Values estimated by a neural network for real and hypothetical materials.

ML-r2SCAN meta-GGA gives B8CaEr2Rh6Ru4 (space group P4_2/n, tetragonal) a minimum plasma frequency of 2.22 eV.

ML-r2SCAN meta-GGA gives AgPd4Pt (space group Cmmm) an imaginary dielectric function ε2(633 nm) of 18.2.

ML-r2SCAN meta-GGA gives Sc5Ni4Pt (space group P4/mmm) a ρλ product along the best axis of 7.9 ×10⁻¹⁶ Ω m².

ML-r2SCAN+U+rVV10 gives Mn5RhO12 (space group C2/m) a bulk-to-shear modulus ratio of 1.59.

ML-r2SCAN meta-GGA gives Co10Ti3O16 (space group R-3m) a magnon band width of 73 meV.

ML-r2SCAN+rVV10 predicts that a film of Fm-3m PtIn2 (111) on P6/mmm NdGa2 (10-12) has a contact potential difference of 0.52 eV.

ML-r2SCAN shifted to the HSE06 gap predicts that RbAuC2 (space group P4/mmm) has a n(589 nm) of 2.09.

ML-r2SCAN+SOC predicts that Li6Be3Al3B3H4O13 (space group Ccc2) has a r²SCAN bandgap including SOC of 6.06 eV.